* cubic GaN(110)/rhombohedral Ba2NF(0001) heterojunction: ML-r²SCAN+rVV10 with HSE06 band edges valence band offset of GaN with respect to Ba2NF -1.78 eV
* WRh3 on ZnO(10-10): ML-r2SCAN areal energy density of the interface 2.07 J m-2
* TaMoCN in No. 25: ML-r2SCAN formation energy -0.74 eV/atom
* C17H12O5 in No. 4, Mg interstitial (Mg_i), under the most favorable growth conditions for the defect: ML-r²SCAN with HSE06 band edges (remark: further charges may be stable) midgap formation energy 3.13 eV
* C-terminated ζ-Fe2N-structured W2C(110)–Tl(0001) interface: ML-r²SCAN+rVV10 (remark: this method failed a lab check) work of separation (WoS) 1.38 J m-2
* InP5H32C8N4O17 in No. 2: ML-r²SCAN+rVV10 hole mass 18.2 m_e
* GePSe in No. 52, F incorporated on the Se sublattice (F_Se), under the most favorable growth conditions for the defect: ML-r²SCAN+rVV10 with HSE06 band edges (remark: further charges may be stable) midgap formation energy 1.34 eV
* Pt5Ga3 on AlN(10-10): ML-r²SCAN with HSE06 band edges (remark: this method failed a lab check) n-type Schottky barrier 2.96 eV
* Ga3PtN in No. 121: ML-r²SCAN+rVV10 formation energy -0.44 eV/atom
* amorphous ZrO2–crystalline MoNbC2 interface: ML-r2SCAN (remark: a learned potential made the glass) unrelaxed work of adhesion 1.45 J m-2
* hexagonal Sr3GaN3(0001)/monoclinic As2Te3(201) heterojunction: ML-r²SCAN+rVV10 with HSE06 band edges valence band offset of Sr3GaN3 with respect to As2Te3 -0.30 eV
* Na2Cu2(SeO3)3 in No. 14: ML-r²SCAN+U bulk modulus B0 43.5 GPa
* PdCu3Zn6 in No. 11: ML-r2SCAN ωp 7.35 eV
* Cu2ZnGeS4 (CZGS) in No. 121, Al incorporated on the Ge sublattice (Al_Ge): ML-HSE06 (remark: further charges may be stable) (0/-) defect level above the top of the valence band 0.08 eV
* junction between Si0.625Ge0.34375Sn0.03125 and Si0.21875Ge0.6875Sn0.09375, coherently strained to (001)-oriented Ge: ML-HSE06 + SOC (remark: this method failed a lab check) valence band offset of Si0.625Ge0.34375Sn0.03125 with respect to Si0.21875Ge0.6875Sn0.09375 -0.33 eV
* Ruddlesden–Popper BaLa2In2O7, N incorporated on the O sublattice (N_O): ML-r²SCAN with HSE06 band edges (remark: further charges may be stable) (+/0) defect level above the top of the valence band 1.16 eV
* amorphous Y46Ta29Sr25 oxide: ML-r2SCAN (remark: a learned potential made the glass) low-frequency dielectric constant 17.1
* Ba2V3O9(001) surface in No. 4: ML-r²SCAN+U+rVV10 E_vac − E_VBM 5.11 eV
* cubic ZrRu(110)/zinc-blende BeTe(110) stack: ML-r²SCAN+rVV10 with HSE06 band edges (remark: this method failed a lab check) n-type Schottky barrier 1.01 eV
* Cs8HfMo6O24 in C2/m: ML-HSE06 estimated band gap 5.59 eV
* ordered Mg0.9375Zn0.0625S in No. 14: ML-r²SCAN and HSE06 clamped-ion dielectric permittivity ε(∞) 4.82
* NiCS3(01-18) surface in No. 167: ML-r2SCAN E_vac − E_VBM 5.67 eV
* melt-quenched amorphous silicon titanium tantalum oxide (Si0.51Ti0.4Ta0.09O2.045): ML-r2SCAN (remark: a learned potential made the glass) formation energy -2.94 eV/atom
* NaNbSe2 in No. 11: ML-r²SCAN+rVV10 estimated band gap 0.10 eV
* Mg2SiO4 in Fd-3m, Al on Mg's site: ML-HSE06 (remark: further charges may be stable) (0/-) defect level above the top of the valence band 6.80 eV
* TiB2 on Ge(111): ML-r²SCAN with HSE06 band edges (remark: this method failed a lab check) n-type Schottky barrier 0.62 eV
* Ir on AlGaN2(0001): ML-r2SCAN areal energy density of the interface 1.46 J m-2
* Ti3O4F in No. 71: ML-r2SCAN ωp 2.99 eV
* Sr2Cu2CoO2Se2 in No. 139: ML-r2SCAN electron effective mass 1.12 m_e
* amorphous Si97B3 oxynitride with 20% N: ML-r²SCAN+rVV10 (remark: a learned potential made the glass) formation energy -2.49 eV/atom
* Ba2Cu2PRhSeS6 in P21: ML-r2SCAN ε(0) 11.6
* TiV4Ir5 in P-6m2: ML-PBEsol shear modulus G 133 GPa